crystal  symmetry  case  theory  remark  result
Al₀.₁₈₇₅In₀.₈₁₂₅As–Ga₀.₄₃₇₅Al₀.₅₆₂₅As heterointerface (substrate: InP(001))  -  -  ML-HSE06 + spin-orbit coupling  this method failed a lab check  conduction band offset ΔE_c (positive if lower in In₀.₈₁₂₅Al₀.₁₈₇₅As) 0.65 eV
NiSeO₄·H₂O  No. 15  (010) surface plane, from the bulk band edges  ML-r2SCAN meta-GGA  -  ionization energy 8.05 eV